Estimates for ideal, clean interfaces

YB$_6$(111)/CdF$_2$(111) stack
functional: surrogate r2SCAN+rVV10
remark: this method failed a lab check: work of separation
interfacial work of separation: 1.1 J/m2

ZnTe(110)/BeO(11-20) stack
functional: surrogate r2SCAN+rVV10
interfacial work of separation: 0.22 J/m2

B-terminated YB$_2$(0001) with a Sb(0001) overlayer
functional: surrogate r2SCAN+rVV10
remark: this method has passed no lab check, and failed one on pairs that react
interfacial work of separation: 1.53 J/m2

Ti(10-10)/hexagonal La(0001) stack
functional: surrogate r2SCAN+rVV10
interfacial work of separation: 2.75 J/m2

P4/mbm Hf3Si2(100) on P63/mmc Be(0001)
functional: surrogate r2SCAN+rVV10
interfacial work of separation: 2.93 J/m2

Cu(100)/Pd$_2$B(010) stack
functional: surrogate r2SCAN+rVV10
interfacial work of separation: 2.65 J/m2

Nb$_3$Se$_4$(10-10)/NaI(100) stack
functional: surrogate r2SCAN+rVV10
remark: this method failed a lab check: work of separation
interfacial work of separation: 0.53 J/m2

Hf$_3$Ge$_2$(100)/WC(10-11) stack
functional: surrogate r2SCAN+rVV10
interfacial work of separation: 4.2 J/m2

YB$_{12}$(100)/Bi$_2$TeO$_6$(010) stack
functional: surrogate r2SCAN+rVV10
remark: this method failed a lab check: work of separation
interfacial work of separation: 3.66 J/m2

CaAg(010)/RuSb$_2$(110) stack
functional: surrogate r2SCAN+rVV10
remark: this method failed a lab check: work of separation
interfacial work of separation: 1.6 J/m2

I41/amd Mo2N(001) on Fm-3m Ar(100)
functional: surrogate r2SCAN+rVV10
remark: this method failed a lab check: work of separation
interfacial work of separation: 0.26 J/m2

ScAl$_3$(100)/CsF(100) stack
functional: surrogate r2SCAN+rVV10
remark: this method failed a lab check: work of separation
interfacial work of separation: 0.82 J/m2

R-3m Y2C(10-14) on Fd-3m HfMo2(100)
functional: surrogate r2SCAN+rVV10
interfacial work of separation: 3.39 J/m2

P21/c MoO2(010) on R-3m Ba3As2O8(0001)
functional: surrogate r2SCAN+rVV10
remark: this method failed a lab check: work of separation
interfacial work of separation: 0.55 J/m2

LuIr$_2$(111)/Cu$_3$Au(111) stack
functional: surrogate r2SCAN+rVV10
interfacial work of separation: 3.67 J/m2

cubic cesium hexachloroplatinate (100)/cubic barium sulfide (100) interface
functional: surrogate r2SCAN+rVV10
interfacial work of separation: 0.17 J/m2

BaNb$_2$O$_6$(021)/ZnSe(100) stack
functional: surrogate r2SCAN+rVV10
interfacial work of separation: 0.54 J/m2

Nb$_3$Pt(111)/TaSe$_3$(10-1) stack
functional: surrogate r2SCAN+rVV10
interfacial work of separation: 2.45 J/m2

SrPd$_5$(10-10)/ScB$_2$(0001) stack
functional: surrogate r2SCAN+rVV10
interfacial work of separation: 4.56 J/m2

Pb(110)/CaNb$_2$O$_4$(010) stack
functional: surrogate r2SCAN+rVV10
remark: this method failed a lab check: work of separation
interfacial work of separation: 1.01 J/m2

CuSe$_2$(101)/Cr(100) stack
functional: surrogate r2SCAN+rVV10
interfacial work of separation: 3.28 J/m2

ThNi$_2$(10-11)/LuIr$_2$(100) stack
functional: surrogate r2SCAN+rVV10
interfacial work of separation: 3.62 J/m2

VRh$_3$(110)/CuBSe$_2$(101) stack
functional: surrogate r2SCAN+rVV10
remark: this method failed a lab check: work of separation
interfacial work of separation: 2.7 J/m2

CoSi$_2$(110)/LiO(11-20) stack
functional: surrogate r2SCAN+rVV10
remark: this method failed a lab check: work of separation
interfacial work of separation: 3.97 J/m2